# Values estimated by a neural network for possibly hypothetical materials (not calculations)

## BeCu2O4 (Pnma)
ML-r²SCAN+U and HSE06 results
reflectance below the gap: 0.250

## Bi4HgTe7 (P-3m1)
ML-r²SCAN and r²SCAN+rVV10 results
reflectance below the gap: 0.448